Estimates, from a fitted model

ML-estimated compression modulus [GPa]:
Hg1 Si1 = 49.7
Ba₃P₀.₃Se₀.₇ = 16.4
Cu2 I1 = 40.5
La₂Ni₀.₉₈Cu₀.₀₂O₄.₁₅ = 132
BaPr2Mo4O16 = 69
LaAl0.3Ni4.7 = 137
Ca1 Mg2 P2 (P-3m1) = 58
Pt4Ce5Si10 = 120
Cr₀.₀₁Bi₀.₉₉PbIO₂ = 41.6
Ti4AlC3 = 176
Cs2 I6 Se1 = 12.3
MoF4 = 29.3
Ca2 In2 Mg1 O6 = 129
ZrN₀.₀₉₄C₀.₈₄₆ = 219
Bi1 Cl1 Ni1 O2 = 61
NiSn3 = 84
CaTi₀.₆Si₁.₄O₅ = 120
Cl3 La2 P1 = 47.8
CsZrBSN2 = 46.4
C2 Na1 O6 V1 = 70
K1 Mn2 O6 P1 = 75
Cs3 Dy6 Nb2 Ni3 Ta20 = 85
Al7 S10 = 101
In2 Se7 Si2 = 31.9